Estimates, from a fitted model

Columns: ML-estimated bandgap [eV]; ML-estimated formation enthalpy [eV/atom]; ML-estimated linear thermal expansion coefficient [10⁻⁶ K⁻¹]
Be3Bi2: 0.22 0.12 15.5
La2Sn2Se7: 0.9 -1.29 13.8
CdCoAsSe: 0.56 -0.35 11.5
YV2Cr2BiS11: 0.61 -0.99 12.0
Se0.1S0.9O3: 5.5 -1.16 29.9
Al0.33In0.67As: 1.2 -0.39 5.4
La3Mg3V3Si2O19: 3.4 -3.14 7.6
LaBiFe2S6: 0.62 -1.00 13.3
MgAl2SnSe6: 2.2 -0.96 9.9
Ne0.9Cd0.1: 14.4 -1.29 38.3
Ce0.78Gd0.22O2: 3.1 -3.79 11.3
GeTe1.9Se0.1: 0.41 -0.13 14.2
ordered Rb0.5Na1.5O: 3.3 -1.37 28.2
RbCaI3: 5.0 -1.82 35.0
SiHgTe3: 1.0 -0.19 13.9
SnSe0.1S1.9: 2.1 -0.52 11.2
PSe2: 2.3 -0.16 22.0
CdZn4SeS4: 3.0 -0.95 7.1
CsCeS3: 2.3 -1.78 15.4
Al0.61Ga0.39P: 2.4 -0.69 4.1
RbYSe2: 3.2 -2.00 16.3
K2HgS10: 2.3 -0.44 26.0
SrAl2SiP2S11: 3.4 -0.98 12.3
Cs2Sn(GeSe3)2: 1.9 -0.76 22.5
Dy3S9Se4Tb3W2: 1.0 -1.77 9.5
La3AsO5Br2 [Cc]: 4.1 -3.01 14.4
Sn0.8Ge0.2Se [Fm-3m]: 0.50 -0.40 18.2
Cd2GaNaS4: 2.9 -0.95 7.8
Tl3PtCl5: 1.9 -0.94 35.0
MnPb1.04Ba0.96O4: 1.7 -2.11 11.7
KIn4GeP3S16: 3.0 -0.62 13.6
Mg3Bi1.9Te0.1 [P-3m1]: 0.23 -0.35 22.3